Predictions of a model fitted to DFT for known or invented materials:

With ML-r²SCAN+rVV10, we obtain for Re(0001) on TiO2-ended SrTiO3(001) (cubic perovskite structure) (remark: this method failed a lab check) a work of separation W_sep of 1.79 J/m2.
Calculations on the Ir (001)/MgWO4 (−111) interface with ML-r²SCAN+rVV10 (remark: this method failed a lab check) yield a work of separation W_sep of 1.17 J/m2.
Calculations on the Cr (110)/SrO-terminated SrTiO3 (001) interface with ML-r²SCAN+rVV10 (remark: this method failed a lab check) yield a work of separation W_sep of 1.04 J/m2.
With ML-r²SCAN+rVV10, we obtain for Ba(110) on LaScO3(001) (orthorhombic perovskite structure) (remark: this method failed a lab check) a work of separation W_sep of 0.92 J/m2.
With ML-r²SCAN+rVV10, we obtain for the Mg (0001)/LiCl (110) interface (remark: this method failed a lab check) a work of separation W_sep of 0.28 J/m2.
Calculations on the Ga (010)/Ta3N5 (110) interface with ML-r²SCAN+rVV10 (remark: this method failed a lab check) yield a work of separation W_sep of 1.22 J/m2.
With ML-r²SCAN+rVV10, we obtain for the Zr (0001)/ZrN (110) interface (remark: this method failed a lab check) a work of separation W_sep of 3.97 J/m2.
Calculations on the Sr (111)/WO3 (−101) interface with ML-r²SCAN+rVV10 (remark: this method failed a lab check) yield a work of separation W_sep of 2.84 J/m2.
Calculations on Fe(110) on NbSi2(11−21) (C40 structure) with ML-r²SCAN+rVV10 (remark: this method failed a lab check) yield a work of separation W_sep of 4.14 J/m2.
Calculations on the Fe (110)/YOF (0001) interface with ML-r²SCAN+rVV10 (remark: this method failed a lab check) yield a work of separation W_sep of 0.56 J/m2.
Calculations on the Au (001)/ScPO4 (100) interface with ML-r²SCAN+rVV10 (remark: this method failed a lab check) yield a work of separation W_sep of 0.55 J/m2.
Calculations on the Sb (0001)/MoB2 (10−14) interface with ML-r²SCAN+rVV10 (remark: this method failed a lab check) yield a work of separation W_sep of 1.20 J/m2.
With ML-r²SCAN+rVV10, we obtain for Ag(001) on TiC(001) (rock salt structure) (remark: this method failed a lab check) a work of separation W_sep of 1.65 J/m2.
With ML-r²SCAN+rVV10, we obtain for Pb(001) on MgWO4(010) (wolframite structure) (remark: this method failed a lab check) a work of separation W_sep of 0.34 J/m2.
With ML-r²SCAN+rVV10, we obtain for Co(0001) on Ni2Si(210) (Co2Si structure) (remark: this method failed a lab check) a work of separation W_sep of 4.08 J/m2.
Calculations on the Sb (0001)/LaAlO3 (10−14) interface with ML-r²SCAN+rVV10 (remark: this method failed a lab check) yield a work of separation W_sep of 0.39 J/m2.
Calculations on the Cu (001)/RhSi (110) interface with ML-r²SCAN+rVV10 (remark: this method failed a lab check) yield a work of separation W_sep of 3.00 J/m2.
With ML-r²SCAN+rVV10, we obtain for the Ag (001)/Al2SiO5 (101) interface (remark: this method failed a lab check) a work of separation W_sep of 0.60 J/m2.
With ML-r²SCAN+rVV10, we obtain for the Rh (001)/MgAl2O4 (001) interface (remark: this method failed a lab check) a work of separation W_sep of 1.14 J/m2.
With ML-r²SCAN+rVV10, we obtain for the Ni (001)/BaO-terminated BaSnO3 (001) interface (remark: this method failed a lab check) a work of separation W_sep of 1.01 J/m2.
With ML-r²SCAN+rVV10, we obtain for the V (110)/Sr-terminated SrZrO3 (010) interface (remark: this method failed a lab check) a work of separation W_sep of 1.46 J/m2.
Calculations on Cu3Au(111) on TiN(001) (rock salt structure) with ML-r²SCAN+rVV10 (remark: this method failed a lab check) yield a work of separation W_sep of 1.81 J/m2.
With ML-r²SCAN+rVV10, we obtain for the TiN (001)/B-terminated HfB2 (0001) interface (remark: this method failed a lab check) a work of separation W_sep of 2.95 J/m2.
With ML-r²SCAN+rVV10, we obtain for the In (101)/ZrSi (111) interface (remark: this method failed a lab check) a work of separation W_sep of 1.68 J/m2.
Calculations on Sb(0001) on Li2O(110) (antifluorite structure) with ML-r²SCAN+rVV10 (remark: this method failed a lab check) yield a work of separation W_sep of 0.35 J/m2.
Calculations on Ga(010) on HfSiO4(101) (zircon structure) with ML-r²SCAN+rVV10 (remark: this method failed a lab check) yield a work of separation W_sep of 1.11 J/m2.
Calculations on the Ni (111)/CaTiO3 (001) interface with ML-r²SCAN+rVV10 (remark: this method failed a lab check) yield a work of separation W_sep of 1.31 J/m2.
Calculations on Ce(111) on ZrO2(001) (baddeleyite structure) with ML-r²SCAN+rVV10 (remark: this method failed a lab check) yield a work of separation W_sep of 2.09 J/m2.
With ML-r²SCAN+rVV10, we obtain for the Co (0001)/C-terminated W2C (110) interface (remark: this method failed a lab check) a work of separation W_sep of 3.59 J/m2.
Calculations on the W (110)/RuO2 (101) interface with ML-r²SCAN+rVV10 (remark: this method failed a lab check) yield a work of separation W_sep of 4.40 J/m2.
With ML-r²SCAN+rVV10, we obtain for the CuAu (101)/LaAlO3 (10−14) interface (remark: this method failed a lab check) a work of separation W_sep of 1.01 J/m2.
Calculations on the Ir (111)/NbO (110) interface with ML-r²SCAN+rVV10 (remark: this method failed a lab check) yield a work of separation W_sep of 4.05 J/m2.